Machine-learning estimates, not calculations

crystal & method & separation work [J/m2] \\
\hline
film of Fm-3m diiridium phosphide (100) on Pm-3m ruthenium aluminide (110) & ML-estimated r²SCAN+rVV10 & 5 \\